Surrogate-model predictions

Task: estimate the ML-r2SCAN+rVV10 result for a PtAs2(110)/CaCl2(010) junction.
Answer: work of separation 0.65 J/m²

Task: estimate the ML-r2SCAN+rVV10 result for a Sc2C(01-11)/Cu(110) junction.
Answer: work of separation 2.57 J/m²

Q: What does ML-r2SCAN+rVV10 give for a CrB(021)/Dy2O2Te(101) junction (remark: this method failed a lab check: work of separation)?
A: The work of separation is 2.15 J/m².

Q: What does ML-r2SCAN+rVV10 give for a Ti(10-11)/hexagonal CuAlO2(10-10) junction (remark: this method failed a lab check: work of separation)?
A: The work of separation is 3.19 J/m².

Q: What does ML-r2SCAN+rVV10 give for Pnma Ni2Si(101) on P6222 NbSi2(0001)?
A: The work of separation is 3.97 J/m².

Q: What does ML-r2SCAN+rVV10 give for a Ni2B(110)/Ti5Te4(100) junction?
A: The work of separation is 1.64 J/m².

Q: What does ML-r2SCAN+rVV10 give for a MoC(10-10)/Ag4SiO4(111) junction (remark: this method failed a lab check: work of separation)?
A: The work of separation is 1.54 J/m².

Task: estimate the ML-r2SCAN+rVV10 result for I4/m Ti5Te4(100) on I-42d CuGaS2(110) (remark: this method failed a lab check: work of separation).
Answer: work of separation 0.63 J/m²

Q: What does ML-r2SCAN+rVV10 give for a monoclinic BiVO4(010)/ZnPdF6(01-12) junction?
A: The work of separation is 0.97 J/m².

Task: estimate the ML-r2SCAN+rVV10 result for P63/mcm Hf5Ge3(10-10) on P4/mmm NbIr(100).
Answer: work of separation 5.21 J/m²

Task: estimate the ML-r2SCAN+rVV10 result for a NdSe(100)/ZrSi(010) junction.
Answer: work of separation 1.43 J/m²

Q: What does ML-r2SCAN+rVV10 give for a Co2Si(101)/Y5Ge3(0001) junction?
A: The work of separation is 3.15 J/m².

Q: What does ML-r2SCAN+rVV10 give for a Pt(100)/Y2C(10-14) junction?
A: The work of separation is 4.42 J/m².

Q: What does ML-r2SCAN+rVV10 give for a Hf5Ge3(10-10)/TiIr3(100) junction?
A: The work of separation is 5.73 J/m².

Q: What does ML-r2SCAN+rVV10 give for Pbcn Mo2C(101) on Cmcm BaZnOS(110) (remark: this method failed a lab check: work of separation)?
A: The work of separation is 2.48 J/m².

Task: estimate the ML-r2SCAN+rVV10 result for an YZn(110)/KTbS2(0001) junction (remark: this method failed a lab check: work of separation).
Answer: work of separation 0.38 J/m²